# Estimates from a network trained on simulations for materials that may not exist

[ML-r2SCAN+rVV10 with HSE06 band edges] FeNi3(111) [Pm-3m] contact to LuNbO4(110) [C2/c] (remark: this method failed a lab check): n-type SBH = 1.90 eV
[ML-r2SCAN+rVV10 with HSE06 band edges] Pnma Co2Si(101) on P63/mmc K3P(0001) (remark: this method failed a lab check): n-type SBH = 0.00 eV
[ML-r2SCAN+rVV10 with HSE06 band edges] TiAl3(112) [I4/mmm] contact to PbSe(100) [Fm-3m] (remark: this method failed a lab check): n-type SBH = -0.23 eV
[ML-r2SCAN+rVV10 with HSE06 band edges] Ta(100) [Im-3m] contact to GeTe(11-20) [R3m] (remark: this method failed a lab check): n-type SBH = 0.59 eV
[ML-r2SCAN+rVV10 with HSE06 band edges] SiTe2(0001) [P-3m1] contact to ZnGa2O4(100) [Fd-3m] (remark: this method failed a lab check): n-type SBH = 0.44 eV
[ML-r2SCAN+rVV10 with HSE06 band edges] Cmcm ScGe2(010) on F-43m BeTe(110) (remark: this method failed a lab check): n-type SBH = 1.33 eV
[ML-r2SCAN+rVV10 with HSE06 band edges] Ag(110) [Fm-3m] contact to BN(110) [F-43m] (remark: this method failed a lab check): n-type SBH = 1.97 eV
[ML-r2SCAN+rVV10 with HSE06 band edges] FeNi3(110) [Pm-3m] contact to CdO(100) [Fm-3m] (remark: this method failed a lab check): n-type SBH = -1.00 eV
[ML-r2SCAN+rVV10 with HSE06 band edges] VRh3(110) [Pm-3m] contact to HoN(100) [Fm-3m] (remark: this method failed a lab check; 4f levels left out): n-type SBH = -0.09 eV
[ML-r2SCAN+rVV10 with HSE06 band edges] TiC(100) [Fm-3m] contact to InSb(110) [F-43m] (remark: this method failed a lab check): n-type SBH = -0.23 eV
[ML-r2SCAN+rVV10 with HSE06 band edges] Ti2AlN(0001) [P6_3/mmc] contact to Ca3VC3(010) [Cmcm] (remark: this method failed a lab check): n-type SBH = 0.41 eV
[ML-r2SCAN+rVV10 with HSE06 band edges] P63/mmc Mg(10-10) on P3221 SiO2(01-11) (remark: this method failed a lab check): n-type SBH = 2.39 eV